Estimates for ideal, clean interfaces

{"formula": "Ti3AlC2 (0001) (P63/mmc) grown on Rb2O (111) (Fm-3m)", "xc": "surrogate r2SCAN+rVV10", "remark": "this method failed a lab check: work of separation", "work of interfacial separation [J/m^2]": 0.36}
{"formula": "Pnma Co2Si(001) on P4/mmm FeNi(100)", "xc": "surrogate r2SCAN+rVV10", "work of interfacial separation [J/m^2]": 5.45}
{"formula": "Pnma Nb2C(100) on P6/mmm LaCu2(10-11)", "xc": "surrogate r2SCAN+rVV10", "work of interfacial separation [J/m^2]": 2.92}
{"formula": "YCu5 (11-21) (P6/mmm) grown on IrSi (101) (Pnma)", "xc": "surrogate r2SCAN+rVV10", "work of interfacial separation [J/m^2]": 3.18}
{"formula": "P4/nmm AcOCl(001) on Pm-3m SrTiO3(100)", "xc": "surrogate r2SCAN+rVV10", "work of interfacial separation [J/m^2]": 0.58}
{"formula": "Fm-3m NdSe(100) on C2/m Ni3Sn4(100)", "xc": "surrogate r2SCAN+rVV10", "work of interfacial separation [J/m^2]": 2.01}
{"formula": "Pm-3m SrHg(110) on C2/m HgCdO2(11-1)", "xc": "surrogate r2SCAN+rVV10", "remark": "this method failed a lab check: work of separation", "work of interfacial separation [J/m^2]": 2.16}
{"formula": "CuTe (001) (Pmmn) grown on LuNbO4 (110) (C2/c)", "xc": "surrogate r2SCAN+rVV10", "remark": "this method failed a lab check: work of separation", "work of interfacial separation [J/m^2]": 0.38}